Rough figures, taken from calculations and perturbed at random.

For reference, the approximate DFT (r2SCAN) impurity energy at the interface relative to the Ge interior for O as an interstitial at the interface of Ge on Si0.25Ge0.75(001) (0.79×10¹⁴ per cm²) (remark: the alloy is an ordered stand-in) is -1.89 eV.
The table lists the approximate DFT (r2SCAN) site energy when replacing nitrogen in the second atomic layer of GaN, with the main interface site taken as zero for O in place of N at the interface of AlN on GaN(0001) (2.85×10¹⁴ per cm²) as about 0.09 eV.
Using approximate DFT (r2SCAN), we find that the upper bound to the energy barrier for migration in three dimensions for interstitial platinum diffusion in 4H-silicon carbide (P6₃mc, hexagonal, charge state 0) is 2.24 eV.
This section concerns Na_i at the Si₀.₇₅Ge₀.₂₅/Si(001) heterointerface (1.69×10¹⁴ per cm²) (remark: the alloy is an ordered stand-in), whose E(solute at interface) − E(solute in bulk Si₀.₇₅Ge₀.₂₅) in approximate DFT (r2SCAN) is 0.01 eV.
Q: What is the approximate r²SCAN+rVV10 with HSE06 band edges E_c(Cs₂S) - E_c(TiO₂) for Cs₂S(100) [Pnma] on a TiO₂(112) [I4₁/amd] substrate? A: about 2.14 eV.
Next is Sn migration by the interstitial mechanism in YOF (R-3m, rhombohedral, charge 0) (remark: The r2SCAN search in the smaller supercell gave a path whose top lies 0.5 eV above this path's highest saddle in that same cell; In r2SCAN another form that isn't compact lies up to 0.6 eV below the one that the barrier counts from; In r2SCAN the search met a form with two or more host atoms on other elements' sites, 2.4 eV under the path's top; The lowest form's or the saddle's largest moves, in the smaller cell and then in HSE06, add up to over 0.8 Å, so HSE06's value is less sure), where approximate DFT (r2SCAN) puts the upper bound to the energy barrier for migration in three dimensions at 1.89 eV.
Method: approximate DFT (r2SCAN); property: unrelaxed W_sep; structure: amorphous Al₂O₃ with a crystalline Hf₃MoN₄ metal gate (remark: a learned potential made the glass); value: about 1.1 J/m^2.
Within approximate hybrid DFT (HSE06), the transition level ε(8-/6-) measured from the VBM for a nitrogen substitutional on oxygen adjacent to a tantalum substitutional on hafnium in hafnium oxide (Pca2₁, orthorhombic) (remark: some electrons of N_O–Ta_Hf(-6) may be the host's own; N_O–Ta_Hf(-6) may not be converged; some electrons of N_O–Ta_Hf(-8) may be the host's own; N_O–Ta_Hf(-8) may not be converged) comes to 6.40 eV.
The approximate DFT (r2SCAN) value of the E_a for diffusion for vacancy-mediated vanadium diffusion on the platinum sublattice in platinum (remark: In r2SCAN the guest polarises the host, so that the supercell has 14 Bohr magnetons at the lowest form, and 4 at the saddle) is about 2.28 eV.
For the grain-boundary segregation free energy ΔG_seg of Ga in Pd at 650 K, approximate DFT (r2SCAN) yields -0.25 eV.
The E_c(ZnSe) - E_c(Al₀.₆₈₇₅Ga₀.₃₁₂₅As) for the interface of Al₀.₆₈₇₅Ga₀.₃₁₂₅As with ZnSe (substrate: Ge(110)) (remark: this method failed a lab check: barrier for electrons), according to approximate HSE06 + spin-orbit coupling, is -0.46 eV.
[approximate hybrid DFT (HSE06)] The pair binding energy (neutral pair from neutral constituents, positive means attraction) for a calcium substitutional on hafnium adjacent to an indium substitutional on hafnium in monoclinic hafnium oxide (P2₁/c, monoclinic) (remark: the host may rearrange around Ca_Hf–In_Hf(0); the host may rearrange around Ca_Hf(0)) is 0.5 eV.
Note that the approximate DFT (r2SCAN) lowest energy found at a separation of 4.03 Å relative to the nearest-neighbor pair (charge state -2) for a nitrogen substitutional on oxygen adjacent to an yttrium substitutional on zirconium in ordered Hf₀.₅Zr₀.₅O₂ (Pc, monoclinic, an ordered alloy) is -0.22 eV.
Note that the approximate hybrid DFT (HSE06) pair binding energy (neutral pair from neutral constituents, positive means attraction) for a boron substitutional on silicon adjacent to a boron substitutional on silicon in 4H-silicon carbide is 0.96 eV.
Note on YPd₃(110) [Pm3̄m]/AgInS₂(110) [I4̄2d] (remark: this method failed a lab check: a barrier's change between two metals on one substrate): Schottky barrier height for holes with approximate r²SCAN+rVV10 with HSE06 band edges is 1.84 eV.
If you need the E_v(Cd₀.₄₃₇₅Mg₀.₅₆₂₅S₀.₁₂₅Se₀.₈₇₅) - E_v(Hg₀.₃₇₅Zn₀.₆₂₅Se) for the interface of Cd₀.₄₃₇₅Mg₀.₅₆₂₅S₀.₁₂₅Se₀.₈₇₅ with Hg₀.₃₇₅Zn₀.₆₂₅Se (substrate: InP(001)), approximate HSE06 + spin-orbit coupling gives -0.52 eV.
According to approximate DFT (r2SCAN), the lowest energy found at a separation of 4.45 Å relative to the nearest-neighbor pair (charge state -4) for a carbon substitutional on oxygen adjacent to a magnesium substitutional on hafnium in monoclinic hafnium oxide equals about -0.8 eV.
Approximate r²SCAN+rVV10 with HSE06 band edges E_c(MoSi₂N₄) - E_c(Mo₀.₅W₀.₅Se₂) for the 2D heterostructure MoSi₂N₄/Mo₀.₅W₀.₅Se₂: 0.2 eV.
